Estimates, from a fitted model

For each compound: ML-estimated total thermal conductivity [W/m·K]; ML-estimated shear modulus [GPa]; ML-estimated Debye temperature [kelvins]; ML-estimated bulk modulus [GPa]; ML-estimated Young's modulus [gigapascals]
Ni2Pb3W2Br2O10 is 1.39 26 225 53 66
SiGa2O5 is 6.5 77 603 150 200
MnCo2Sn0.93Sb0.07 is 35.0 78 373 170 200
Ta3Ga7O18 is 4.15 80 489 180 220
Cs2Tb2Dy2S7 is 1.10 27 235 47 69